To the reader: each result here is what a machine-learned model estimates the named functional would give, not a calculation or measurement. Some random noise has been added.

System: a fluorine-for-oxygen substitution paired with a chlorine-for-oxygen substitution in A-lanthanum oxide; functional: ML-estimated HSE06; binding energy (positive if they attract) (between neutral defects): 0.5 eV.
When a Pd interstitial adjacent to a vanadium interstitial in rhombohedral lanthanum aluminate (R-3c) is treated with ML-estimated HSE06, the Eb (neutral defects, isolated defects minus complex) is 1.2 eV.
The ML-estimated r²SCAN+rVV10 data give the relaxed interfacial work of separation for the interface between Pt(111) and GeO₂(110) (rutile type) containing 2.8 atoms/nm² of fluorine (remark: this method failed a lab check: a work of adhesion's change between two substrates) as 1.4 J m-2.
In the case of H on Te's site next to interstitial F in ZnTe (F-43m), the binding energy (positive if they attract) (between neutral defects) from ML-estimated HSE06 is 2.0 eV.
If you need the binding energy E_b (positive means attraction) for neutral defects for a complex of the Na interstitial and the Mn interstitial in zinc-blende SiGe (an ordered alloy), ML-estimated HSE06 gives about 0.9 eV.
Note that the ML-estimated HSE06 E_b for neutral pair from neutral constituents (positive if bound) for N on O's site next to Y on Ga's site in InGaZnO4 (P2/m, an ordered alloy) is -0.23 eV.
